Rough figures, taken from calculations and perturbed at random.

Checked the approximate HSE06 hybrid DFT 3D migration energy barrier E_m for Ga_i diffusion in diamond-cubic Ge (Fd-3m, 1+ charge state) and got about 1.08 eV.
The entry for Zn_i diffusion in zinc blende GaP (F-43m, 2+ charge state) records the approximate r2SCAN meta-GGA 3D migration energy barrier E_m as about 0.34 eV.
Using approximate r2SCAN meta-GGA, we find that the migration barrier within the (0 0 1) plane for As_i diffusion in wurtzite ZnO (P63mc, 3+ charge state) (remark: In r2SCAN a form with the displaced host atom further from the guest, or the host further rearranged, lies up to 0.4 eV below the lowest compact form) is 0.69 eV.
Question: For P_i diffusion in ordered zinc blende Si0.5Ge0.5 (F-43m, 1+ charge state), what is the 3D migration energy barrier E_m in approximate HSE06 hybrid DFT? Answer: about 0.6 eV.
Within approximate r2SCAN meta-GGA, the migration barrier within the (0 0 1) plane for Li migration by the interstitial mechanism in BeO (P63mc, wurtzite, charge +1) comes to about 1.60 eV.
Approximate r2SCAN meta-GGA migration barrier within the (0 0 1) plane for P migration by the vacancy mechanism in InGaAs2 (P-4m2, ordered zinc-blende, on As's site, paired with a vacancy of As, charge +1): about 2.0 eV.
